Rough figures, taken from calculations and perturbed at random

Task: estimate the approximate HSE06 result for the nearest-neighbour pair of substitutional W on the Hf site and the F-on-O substitution in HfZrO4 in Pc (an ordered alloy) (remark: some electrons of F_O–W_Hf(-5) may be the host's own; F_O–W_Hf(-5) may not be converged; some electrons of W_Hf(-6) may be the host's own; W_Hf(-6) may not be converged; the host may rearrange around W_Hf(-6)).
Answer: binding energy (positive if they attract) (Fermi level at the conduction band's bottom) 0.88 eV

Task: estimate the approximate HSE06 result for the Si_Ga-V_Zn pair in InGaZnO4 in P2/m (an ordered alloy) (remark: the host may rearrange around Si_Ga–v_Zn(+2); a lower state of Si_Ga–v_Zn(+2) may be missing; the host may rearrange around v_Zn(+1); a lower state of v_Zn(+1) may be missing).
Answer: association energy for Si_Ga(+1) + v_Zn(+1) → Si_Ga–v_Zn(+2) -0.4 eV

Q: What does approximate HSE06 give for a H_i interstitial beside a Ge_Y substitution in bixbyite Y2O3?
A: The complex binding energy with E_F at mid-gap is 0.34 eV.

Task: estimate the approximate HSE06 result for the 1NN complex of O occupying one N site with the N monovacancy in bulk hexagonal BN (remark: O_N–v_N(+1) has rearranged away from the named sites; O_N–v_N can rearrange into a lower defect).
Answer: binding energy evaluated at the conduction band's bottom -2.08 eV

Q: What does approximate HSE06 give for substitutional N on the O sublattice paired with N replacing an O atom in quartz-type GeO2?
A: The binding energy (attraction positive) for N_O(0) + N_O(+1) → N_O–N_O(+1) is 2.54 eV.

Q: What does approximate HSE06 give for substitutional carbon on the silicon sublattice next to an extra, interstitial chlorine atom in diamond cubic Si?
A: The association energy for C_Si(0) + Cl_i(+1) → C_Si–Cl_i(+1) is 0.5 eV.

Q: What does approximate HSE06 give for a nearest-neighbor pair of a V_Ga vacancy and Mg in place of one Ga atom in zinc-blende GaAs (remark: Mg_Ga–v_Ga(0) can rearrange into a lower defect; the host may rearrange around Mg_Ga–v_Ga(0); Mg_Ga–v_Ga can rearrange into a lower defect; v_Ga can rearrange into a lower defect)?
A: The binding energy at E_F = the valence band's top is 1.23 eV.

Q: What does approximate HSE06 give for the F_O-Sr_Hf complex in HfO2 in Pca21?
A: The binding energy associated with F_O(+1) + Sr_Hf(-2) → F_O–Sr_Hf(-1) is 0.75 eV.

Task: estimate the approximate HSE06 result for the La_Zr substitutional defect immediately neighbouring La substituting for Zr in zircon, ZrSiO4.
Answer: binding energy of the complex formed via La_Zr(+1) + La_Zr(+1) → La_Zr–La_Zr(+2) 0.04 eV

Q: What does approximate HSE06 give for the nearest-neighbour pair of a single Zn atom replacing Al and Y occupying one Al site in 2H-AlN?
A: The fixed-charge binding energy for Y_Al(0) + Zn_Al(+1) → Y_Al–Zn_Al(+1) is 0.09 eV.

Task: estimate the approximate HSE06 result for the nearest-neighbour configuration of F substituting for N and As occupying one N site in wurtzite GaN.
Answer: pair binding energy for a Fermi level at the valence band's top -0.14 eV

Task: estimate the approximate HSE06 result for the Al_Ge-P_Ge pair in α-Ge.
Answer: pair binding energy for a Fermi level at the conduction band's bottom 0.61 eV

Q: What does approximate HSE06 give for N on the O site next to a H atom at an interstitial site in zircon-type HfSiO4?
A: The binding energy (positive if they attract) (N_O(-1) + H_i(+1) → N_O–H_i(0)) is 2.12 eV.

Q: What does approximate HSE06 give for an interstitial K atom and Zr substituting for Si on neighbouring sites in quartz (SiO2) in P3221 (remark: the host may rearrange around Zr_Si–K_i(-1); Zr_Si–K_i(-1) may not be converged; the host may rearrange around K_i(-1))?
A: The Fermi-level-dependent binding energy at the conduction band's bottom is -0.11 eV.

Q: What does approximate HSE06 give for the Mg-on-Al substitution as a nearest neighbour of the Si-on-Al substitution in alpha-Al2O3 in R-3c?
A: The binding energy (Fermi level at the valence band's top) is 0.09 eV.

Q: What does approximate HSE06 give for the Zn_Cu-V_O complex in Cu2O in Pn-3m?
A: The binding energy for Zn_Cu(0) + v_O(0) → Zn_Cu–v_O(0) is 0.35 eV.

Task: estimate the approximate HSE06 result for Ge on the La sublattice immediately neighbouring a single La vacancy in hexagonal La2O3 (remark: some electrons of Ge_La–v_La(-6) may be the host's own; Ge_La–v_La(-6) may not be converged; Ge_La–v_La can rearrange into a lower defect; the host may rearrange around Ge_La–v_La(-6)).
Answer: binding energy (positive if they attract) (Ge_La(-3) + v_La(-3) → Ge_La–v_La(-6)) -0.66 eV

Q: What does approximate HSE06 give for F on O's site next to a vacancy of O in rock-salt MgO?
A: The binding energy for F_O(+1) + v_O(+1) → F_O–v_O(+2) is -0.93 eV.

Q: What does approximate HSE06 give for substitutional Ge on the Zr sublattice paired with Y at a Zr site in monoclinic ZrO2 in P21/c (remark: the host may rearrange around Ge_Zr–Y_Zr(+1); the host may rearrange around Y_Zr(+1))?
A: The complex binding energy with E_F at the host's own trapped hole's level is 0.45 eV.

Task: estimate the approximate HSE06 result for Na on Zn's site next to Si on Zn's site in wurtzite ZnO (remark: a level of Na_Zn may be missing).
Answer: binding energy (positive if they attract) (Na_Zn(-1) + Si_Zn(+2) → Na_Zn–Si_Zn(+1)) 0.54 eV

Q: What does approximate HSE06 give for a nearest-neighbor pair of F substituting for O and an Al_Sc substitution in cubic Sc2O3 in Ia-3?
A: The equilibrium binding energy at the host's own trapped hole's level is -0.42 eV.

Q: What does approximate HSE06 give for a hydrogen interstitial next to an extra, interstitial hydrogen atom in anatase (TiO2)?
A: The binding energy for all-neutral constituents is -0.21 eV.

Task: estimate the approximate HSE06 result for a complex of interstitial O and interstitial O in beta-Ga2O3 in C2/m.
Answer: binding energy (positive if they attract) (O_i(0) + O_i(0) → O_i–O_i(0)) 0.48 eV

Q: What does approximate HSE06 give for C occupying one S site with the O_S substitutional defect as its nearest neighbour in bulk 2H-WS2 (remark: C_S–O_S(-1) has its parts in two layers)?
A: The binding energy for C_S(-1) + O_S(0) → C_S–O_S(-1) is 0.04 eV.